Au₄GaSb (F4̄3m) was studied in ML-r²SCAN, where its imaginary part of the interband dielectric function at 1 eV equals 48.2.
Within ML-r²SCAN, Pd₆Pt₂Zn (C2/m) is found to have a θ_Debye of 276 K.